At the ML-r²SCAN level, SnAu3Mg2 (Pmm2, #25) shows a plasma frequency of 6.8 eV. At the ML-r²SCAN level, Fe9Ti3Y3C5 (Pm-3m, #221) shows a plasma frequency of 1.8 eV. At the ML-r²SCAN level, Pd4MnTi (C2/m, #12) shows a plasma frequency of 3.6 eV. At the ML-r²SCAN level, Ag4Ga6Zn12La3 (I222, #23) shows a plasma frequency of 3.8 eV.